Output of a DFT surrogate (not first-principles results).

Formula & Theory & Remark & V$_{t}$ shift [V] \\
\hline
(Mg,Tm)O$_{x}$-inserted amorphous SiO$_{2}$/HfO$_{2}$ at a cation dose of 3.6×10¹⁴ cm⁻² (50% Mg, 50% Tm) & ML-DFT (r2SCAN) & a learned potential made the glass; this method failed a lab check; the HfO2 is largely crystalline & -0.286 \\